Note: every value here is a machine-learned estimate of the named method's result; none was calculated or measured. Some random noise has been added.

Q: What is the ML-predicted HSE06 pair binding energy for neutral pair from neutral constituents (positive = bound) for the (B_Ge + Ga_Ge) complex in rutile GeO2 (P42/mnm, no. 136)? A: about 0.7 eV.
With exchange and correlation described by ML-predicted HSE06, the binding energy (positive if they attract) (between neutral defects) for a vacancy of Hf next to interstitial Mn in HfZrO4 (Pc, an ordered alloy) is about 9.9 eV.
Our ML-predicted HSE06 estimate of the pair binding energy for neutral pair from neutral constituents (positive = bound) for a nearest-neighbor As_O–Sc_i pair in rhombohedral LAO is 5.3 eV.
The entry for Cr on B's site next to Mo on B's site in BN (F-43m) records the ML-predicted HSE06 binding energy (positive if they attract) (between neutral defects) as 0.7 eV.
If ML-predicted HSE06 is used for a pair made of a carbon substitutional on oxygen and an antimony substitutional on oxygen in rutile GeO₂, the resulting binding energy (positive if bound) for neutral pair from neutral constituents is about 2.59 eV.
When Y_{Si}-Zn_{i} in zircon (ZrSiO4) is treated with ML-predicted HSE06, the pairing energy for neutral defects (positive if bound) is 6.3 eV.
With exchange and correlation described by ML-predicted HSE06, the binding energy (positive if they attract) (between neutral defects) for a complex of an arsenic substitutional on oxygen and a hydrogen substitutional on oxygen in beta-Ga$_{2}$O$_{3}$ (C2/m) is -0.3 eV.
When a complex of a phosphorus atom occupying an oxygen lattice site and interstitial hydrogen in tetragonal strontium titanium oxide (I4/mcm, #140) is treated with ML-predicted HSE06, the binding energy E$_{b}$ (neutral pair from neutral constituents, positive means attraction) is 2.79 eV.
Question: For a nickel–hafnium defect pair (Ni_{i}–Hf_{i}) in cubic scandia (Ia-3), what is the binding energy (positive if they attract) (between neutral defects) in ML-predicted HSE06? Answer: about 1.0 eV.
In the ML-predicted HSE06 description of Zr_In–Ca_In in zincblende indium phosphide, the binding energy E_b (energy cost of separating the pair) for neutral pair from neutral constituents is about 1.6 eV.
The value we adopt for the ML-predicted HSE06 association energy (energy released on pairing, with all species neutral) of bromine occupying one Se site as a nearest neighbour of one nickel atom adsorbed on the sheet in single-layer WSe2 is 2.3 eV.
Modelling a H–Fe defect pair (H_Sb–Fe_i) in zinc-blende GaSb (F-43m) with ML-predicted HSE06, one finds that the pair binding energy (positive means attraction) for neutral pair from neutral constituents is 2.1 eV.
In this work, the binding energy (cost of moving the two defects far apart, all species neutral) for the nearest-neighbour pair of the Ga_Mo substitutional defect and a single carbon adatom in single-layer MoS2 at the ML-predicted HSE06 level is 2.1 eV.
The value we adopt for the ML-predicted HSE06 binding energy (positive if they attract) (between neutral defects) of the scandium-bismuth pair (Sc(i)–Bi(O)) in zircon-type ZrSiO4 is 2.9 eV.
The ML-predicted HSE06 pair binding energy (positive = bound) for neutral pair from neutral constituents for a complex of Ni on the Zr site and Ca on the Si site (Ni_{Zr}–Ca_{Si}) in zircon (ZrSiO4) is 2.34 eV.
